Task: estimate the ML-HSE06 + SOC result for the Al$_{0.3125}$Ga$_{0.6875}$As$_{0.5625}$P$_{0.4375}$/MgSe interface grown on GaAs(001) (remark: this method failed a lab check).
Answer: electron barrier from the first layer into the second 0.03 eV

Task: estimate the ML-r²SCAN result for CuPd$_2$Nb (Pmm2).
Answer: bulk modulus 199 GPa

Task: estimate the ML-r2SCAN+rVV10 result for Li2ScBi2TeIO8 (P-1).
Answer: hole mass 2.66 m_e

Q: What does ML-r2SCAN+U and HSE06 give for CaCO$_2$ (P4$_2$/mmc)?
A: The static permittivity is 8.0.

Task: estimate the ML-r2SCAN on a learned potential's paths result for vacancy-mediated Zn self-diffusion in W$_{12}$SnZn$_{11}$O$_{48}$ (C2) (ion charge: 3, path: the easiest).
Answer: migration barrier 1.25 eV

Task: estimate the ML-r²SCAN result for Sb$_3$Tc/a-ZrO$_2$, with 4.5 O/nm² at the interface (remark: a learned potential made the glass; this method failed a lab check).
Answer: effective work function 4.84 eV

Q: What does ML-HSE06 + SOC give for the In$_{0.5}$Ga$_{0.5}$Sb/In$_{0.5}$Al$_{0.5}$As$_{0.75}$Sb$_{0.25}$ interface grown on InAs$_{0.5625}$P$_{0.4375}$(110) (remark: this method failed a lab check)?
A: The electron barrier from the first layer into the second is -0.10 eV.

Q: What does ML-r²SCAN give for IrSc/a-Al$_2$O$_3$ (remark: a learned potential made the glass; this method failed a lab check)?
A: The effective work function is 3.63 eV.